Estimated by a model fitted to DFT

Crystal	Space group	Case	Method	Remark	Result
α-Al2O3	-	Be substituting for Al paired with the Zr_Al substitutional defect at nearest-neighbour distance	ML-predicted HSE06	shallow levels aren't counted	transition level below conduction band (+1/0) 7.36 eV
diamond cubic Si	Fd-3m	Pd_Si-N_i pair	estimated HSE06	shallow levels aren't counted	0/-1 thermodynamic level below the CBM 0.39 eV
rhombohedral LaAlO3	-	Ca in place of one La atom next to substitutional Sn on the Al sublattice	ML-estimated HSE06	shallow levels aren't counted	+1/0 level below the conduction band minimum 5.21 eV
α-quartz SiO2	-	Y in place of one Si atom beside a S_O substitution	ML-predicted HSE06	shallow levels aren't counted	+1/0 level below the conduction band minimum 5.29 eV
β-Si3N4	P63/m	I on N's site next to a vacancy of N	surrogate HSE06	shallow levels aren't counted	CBM-referenced depth of ε(+3/+1) 4.39 eV
monoclinic ZrO2	-	first-neighbour pair formed by a single Ba atom replacing Zr and the Nb_Zr substitutional defect	ML-predicted HSE06	shallow levels aren't counted	charge transition level (+1/-1) below the conduction band minimum 3.78 eV
zinc-blende InP	-	nearest-neighbour pair of Ta occupying one In site and one Sc atom in place of a host In atom	surrogate HSE06	shallow levels aren't counted	E_C − ε(+2/+1) 0.37 eV
bixbyite Sc2O3	-	Mg on the Sc sublattice directly beside the Be_i defect	ML-HSE06	shallow levels aren't counted	distance of the +2/+1 level below the conduction band 5.62 eV